{"compound": "Al(100)/1L MoSSe (S side down) junction", "method": "ML-r2SCAN+rVV10 with HSE06 band edges", "remark": "this method failed a lab check", "electron barrier [eV]": 0.39}
{"compound": "TiN(100)/1L GaTe junction", "method": "ML-r2SCAN+rVV10 with HSE06 band edges", "remark": "this method failed a lab check", "electron barrier [eV]": 0.18}
{"compound": "Ru(11-20)/1L PtTe2 junction", "method": "ML-r2SCAN+rVV10 with HSE06 band edges", "remark": "this method failed a lab check", "electron barrier [eV]": 1.21}
{"compound": "Ir(110)/1L α-In2Se3 (tetrahedral In down) junction", "method": "ML-r2SCAN+rVV10 with HSE06 band edges", "remark": "this method failed a lab check", "electron barrier [eV]": 0.11}
{"compound": "monolayer α-In2Se3 (tetrahedral In down) on Mg(10-10)", "method": "ML-r2SCAN+rVV10 with HSE06 band edges", "remark": "this method failed a lab check", "electron barrier [eV]": 0.01}
{"compound": "monolayer SnSe2 on NiAl(110)", "method": "ML-r2SCAN+rVV10 with HSE06 band edges", "remark": "this method failed a lab check", "electron barrier [eV]": 0.36}
{"compound": "monolayer WSSe (S side down) on Mo(110)", "method": "ML-r2SCAN+rVV10 with HSE06 band edges", "remark": "this method failed a lab check", "electron barrier [eV]": 0.62}
{"compound": "ZrSiS/1L PdS2 junction", "method": "ML-r2SCAN+rVV10 with HSE06 band edges", "remark": "this method failed a lab check", "electron barrier [eV]": 0.83}
{"compound": "monolayer SnSe2 on Bi(0001)", "method": "ML-r2SCAN+rVV10 with HSE06 band edges", "remark": "this method failed a lab check", "electron barrier [eV]": 0.11}
{"compound": "Zr(0001)/1L ZrSe2 junction", "method": "ML-r2SCAN+rVV10 with HSE06 band edges", "remark": "this method failed a lab check", "electron barrier [eV]": 0.32}
{"compound": "IrO2(110)/1L WSi2N4 junction", "method": "ML-r2SCAN+rVV10 with HSE06 band edges", "remark": "this method failed a lab check", "electron barrier [eV]": 2.16}
{"compound": "ZrSiSe/1L HfS2 junction", "method": "ML-r2SCAN+rVV10 with HSE06 band edges", "remark": "this method failed a lab check", "electron barrier [eV]": 0.29}
{"compound": "Ir(111)/1L ZrS2 junction", "method": "ML-r2SCAN+rVV10 with HSE06 band edges", "remark": "this method failed a lab check", "electron barrier [eV]": 0.67}
{"compound": "monolayer ZrS3 on Sb(0001)", "method": "ML-r2SCAN+rVV10 with HSE06 band edges", "remark": "this method failed a lab check", "electron barrier [eV]": 0.13}
{"compound": "TaC(100)/1L BiOI junction", "method": "ML-r2SCAN+rVV10 with HSE06 band edges", "remark": "this method failed a lab check", "electron barrier [eV]": -0.61}
{"compound": "Ta(110)/1L ZrS2 junction", "method": "ML-r2SCAN+rVV10 with HSE06 band edges", "remark": "this method failed a lab check", "electron barrier [eV]": 0.66}
{"compound": "IrTe2/1L MoTe2 junction", "method": "ML-r2SCAN+rVV10 with HSE06 band edges", "remark": "this method failed a lab check", "electron barrier [eV]": 0.87}
{"compound": "PdBi2/1L PtTe2 junction", "method": "ML-r2SCAN+rVV10 with HSE06 band edges", "remark": "this method failed a lab check", "electron barrier [eV]": 0.54}
{"compound": "monolayer GaTe on In(101)", "method": "ML-r2SCAN+rVV10 with HSE06 band edges", "remark": "this method failed a lab check", "electron barrier [eV]": 0.41}
{"compound": "TiC(100)/1L GaSe junction", "method": "ML-r2SCAN+rVV10 with HSE06 band edges", "remark": "this method failed a lab check", "electron barrier [eV]": 1.04}
{"compound": "monolayer SnSe on Ag(110)", "method": "ML-r2SCAN+rVV10 with HSE06 band edges", "remark": "this method failed a lab check", "electron barrier [eV]": 0.58}
{"compound": "Au(110)/1L SnSe2 junction", "method": "ML-r2SCAN+rVV10 with HSE06 band edges", "remark": "this method failed a lab check", "electron barrier [eV]": 0.03}
{"compound": "HfN(100)/1L α-In2Se3 (tetrahedral In down) junction", "method": "ML-r2SCAN+rVV10 with HSE06 band edges", "remark": "this method failed a lab check", "electron barrier [eV]": 0.02}
{"compound": "TiN(110)/1L Sb2Te3 junction", "method": "ML-r2SCAN+rVV10 with HSE06 band edges", "remark": "this method failed a lab check", "electron barrier [eV]": -0.36}
{"compound": "Zr(0001)/1L GaTe junction", "method": "ML-r2SCAN+rVV10 with HSE06 band edges", "remark": "this method failed a lab check", "electron barrier [eV]": 0.78}
{"compound": "monolayer ZrS3 on Al(110)", "method": "ML-r2SCAN+rVV10 with HSE06 band edges", "remark": "this method failed a lab check", "electron barrier [eV]": 0.09}
{"compound": "Ti(11-20)/1L SnS2 junction", "method": "ML-r2SCAN+rVV10 with HSE06 band edges", "remark": "this method failed a lab check", "electron barrier [eV]": 0.58}
{"compound": "Zn(10-10)/1L WSSe (Se side down) junction", "method": "ML-r2SCAN+rVV10 with HSE06 band edges", "remark": "this method failed a lab check", "electron barrier [eV]": 1.03}
{"compound": "Td-WTe2/1L MoTe2 junction", "method": "ML-r2SCAN+rVV10 with HSE06 band edges", "remark": "this method failed a lab check", "electron barrier [eV]": 0.97}
{"compound": "Os(0001)/1L BiOI junction", "method": "ML-r2SCAN+rVV10 with HSE06 band edges", "remark": "this method failed a lab check", "electron barrier [eV]": -0.50}
{"compound": "monolayer Bi2Se3 on AuAl2(111)", "method": "ML-r2SCAN+rVV10 with HSE06 band edges", "remark": "this method failed a lab check", "electron barrier [eV]": -0.89}
{"compound": "IrTe2/1L MoSSe (S side down) junction", "method": "ML-r2SCAN+rVV10 with HSE06 band edges", "remark": "this method failed a lab check", "electron barrier [eV]": 0.57}